Rough figures, taken from calculations and perturbed at random

4H-SiC [P63mc], F on C's site next to a vacancy of Si by approximate HSE06 (remark: v_Si can rearrange into a lower defect) -> binding energy, neutral complex from neutral partners 5.35 eV
monoclinic HfO2, 1NN complex of Y occupying one Hf site with Sr on the Hf sublattice by approximate HSE06 (remark: the host may rearrange around Sr_Hf–Y_Hf(0); the host may rearrange around Sr_Hf(0)) -> E_B (neutral) 1.12 eV